Estimates for ideal, clean interfaces

At the surrogate r2SCAN+rVV10 level, Fm-3m TaN(100) on I4/mcm RbN3(001) (remark: this method failed a lab check: work of separation) shows an interfacial work of separation of 0.91 J m⁻².
At the surrogate r2SCAN+rVV10 level, a HfSiS(001) (P4/nmm)/NbRh₃(100) (Pm3̄m) stack shows an interfacial work of separation of 2.25 J m⁻².
At the surrogate r2SCAN+rVV10 level, a Gd₂BiO₂(001) (I4/mmm)/HoS(100) (Fm3̄m) stack shows an interfacial work of separation of 2.02 J m⁻².
According to surrogate r2SCAN+rVV10, a LiPb(112̄0) (R3̄m)/Pd(100) (Fm3̄m) stack has an interfacial work of separation of 2.92 J m⁻².
At the surrogate r2SCAN+rVV10 level, the Pd(111)–molybdenum disilicide-type WSi₂(001) interface (remark: this method has passed no lab check, and failed one on pairs that react) shows an interfacial work of separation of 4.82 J m⁻².
According to surrogate r2SCAN+rVV10, Pm-3m TmIn3(100) on I4/mcm Zr2Ni(110) has an interfacial work of separation of 3.02 J m⁻².
At the surrogate r2SCAN+rVV10 level, a MgAs₄(100) (P4₁2₁2)/MgSe(100) (Fm3̄m) stack shows an interfacial work of separation of 0.3 J m⁻².
According to surrogate r2SCAN+rVV10, Pt(111) on Mo-ended MoB2(0001) (rhombohedral MoB2 structure) (remark: this method has passed no lab check, and failed one on pairs that react) has an interfacial work of separation of 4.96 J m⁻².